Approximate values: calculated results with some random noise added.

In the case of Si0.5Ge0.5 contacted by an amorphous Ti0.50(Si,Ge)0.50 film containing phosphorus on germanium site 6 (adjacent to 7 Ti, 1 Ge and 1 Si, sample 4), the ΔE_seg (bulk reference) from approximate r2SCAN (Ansatz, unrelaxed) is about -0.9 eV.
As for the B_Si defect coordinated to 4 Ti and 2 Si at site 3 in plane 1 of Si/a-Ti0.50Si0.50 junction sample 14, the ΔE_seg (bulk reference) with approximate r2SCAN (VASP, unrelaxed, k points: 4) comes out at -0.12 eV.
For a system consisting of the boron dopant replacing silicon at site 1 of atomic plane 2 (coordinated by 4 Si) at the interface between silicon and amorphous Ti0.50Si0.50, sample 14, the approximate HSE06 (Ansatz, unrelaxed, k points: 2) ΔE_seg (bulk reference) is about -0.97 eV.
With the approximate HSE06 + spin-orbit coupling functional, the ΔE_seg (bulk reference) for silicon contacted by amorphous Ti0.50Si0.50 (wide sample 1) with Se in place of Si at site 1 of plane 4 (4 neighboring Si atoms) works out to -1.68 eV.
The approximate HSE06 + spin-orbit coupling prediction for the ΔE_seg (bulk reference) of the phosphorus dopant replacing germanium at site 1 of atomic plane 2 (coordinated by 4 Ge) at the interface between germanium and amorphous Ni0.50Ge0.50, sample 3 is about -0.92 eV.
Turning to the Sb-doped a-Ti0.50(Si,Ge)0.50/Si0.5Ge0.5 contact stack (wide sample 4, dopant occupying Ge site 6 in the film, next to 5 Ti, 1 Ge and 1 Si), the approximate HSE06 (Ansatz, unrelaxed) ΔE_seg (bulk reference) amounts to -1.32 eV.
[approximate HSE06 (VASP, unrelaxed, k points: 2)] The ΔE_seg (bulk reference) for the gallium dopant replacing silicon at site 1 of plane 1, next to 3 Ti, 2 Ge and 1 Si atoms, at the interface between Si0.5Ge0.5 and amorphous Ti0.62(Si,Ge)0.38 (sample 3) is -0.63 eV.
In this work, the ΔE_seg (bulk reference) for the In_Si defect coordinated to 4 Ti and 3 Si at site 3 in plane 1 of Si/a-Ti0.50Si0.50 junction sample 3 at the approximate HSE06 + spin-orbit coupling level is about -1.49 eV.
If you need the ΔE_seg (bulk reference) for sample 1 of Si0.5Ge0.5 contacted by amorphous Ti0.62(Si,Ge)0.38 with the Si atom at site 2 of plane 3 (adjacent to 2 Ge and 2 Si) replaced by C, approximate HSE06 + spin-orbit coupling gives -0.41 eV.
With the approximate r2SCAN (VASP, relaxed) functional, the ΔE_seg (bulk reference) for S for Ge in the film (site 1, with 1 Ti, 3 Ge and 1 Si as neighbours) at a contact of amorphous Ti0.33(Si,Ge)0.67 on Si0.5Ge0.5, sample 1 works out to about -2.3 eV.
For the ΔE_seg (bulk reference) of sample 1 of Si0.5Ge0.5 contacted by amorphous Ti0.62(Si,Ge)0.38 with the Si atom at site 1 of plane 3 (adjacent to 2 Ge and 2 Si) replaced by Ga, approximate HSE06 + spin-orbit coupling yields -0.71 eV.
Approximate r2SCAN (VASP, unrelaxed, k points: 2) predicts the ΔE_seg (bulk reference) for substitutional P on Si site 3 (4 Ti and 2 Si neighbors) in layer 1 of the a-Ti0.50(Si,Ge)0.50/Si0.5Ge0.5 interface (sample 6) to be about -1.5 eV.
